Estimated by a model fitted to DFT

K(110) on In2O3(11−20) (corundum structure); surrogate r²SCAN+rVV10 (remark: this method failed a lab check: a work of adhesion's change between two substrates); work of separation 1.12 J/m²
cubic TaN (100) on a ScPt (111) substrate; surrogate r²SCAN+rVV10; work of separation 2.12 J/m²
YScO3 (001) on a SrTiO3 (110) substrate; surrogate r²SCAN+rVV10; work of separation 3 J/m²
LuIr2 (111) on a ZnSiN2 (100) substrate; surrogate r²SCAN+rVV10 (remark: this method failed a lab check: work of separation); work of separation 2.8 J/m²
Im-3m V(100) on I4/mcm RbN3(100); surrogate r²SCAN+rVV10 (remark: this method failed a lab check: work of separation); work of separation 1.01 J/m²
La2Pd2O5 (100) on a MgAl2C2 (0001) substrate; surrogate r²SCAN+rVV10; work of separation 1.31 J/m²
Na (110) on top of LaScO3 (001) (orthorhombic perovskite structure); surrogate r²SCAN+rVV10 (remark: this method failed a lab check: a work of adhesion's change between two substrates); work of separation 0.62 J/m²
I41md NbP(001) on I4/mmm Na4OI2(001); surrogate r²SCAN+rVV10 (remark: this method failed a lab check: work of separation); work of separation 0.77 J/m²
P63/mmc Co(10-11) on P42/mnm IrO2(101); surrogate r²SCAN+rVV10; work of separation 3.44 J/m²
Pnma CoB(001) on Pbcn Mo2C(010); surrogate r²SCAN+rVV10; work of separation 4.88 J/m²
Pm-3m ScRh3(100) on R-3m LiCoO2(10-14); surrogate r²SCAN+rVV10 (remark: this method failed a lab check: work of separation); work of separation 3.17 J/m²
Fm-3m ThSe(100) on Cmcm Zr3AlN(021); surrogate r²SCAN+rVV10; work of separation 1.92 J/m²
TiB (001) on a Cr3Si (110) substrate; surrogate r²SCAN+rVV10; work of separation 5.15 J/m²
LaSn3 (100) on a CaIn2P2 (0001) substrate; surrogate r²SCAN+rVV10 (remark: this method failed a lab check: work of separation); work of separation 1.72 J/m²
LaMg3 (110) on a B (01-12) substrate; surrogate r²SCAN+rVV10 (remark: this method failed a lab check: work of separation); work of separation 3.19 J/m²
Ag (110) on a Cu2O (111) substrate; surrogate r²SCAN+rVV10 (remark: this method failed a lab check: work of separation); work of separation 1.66 J/m²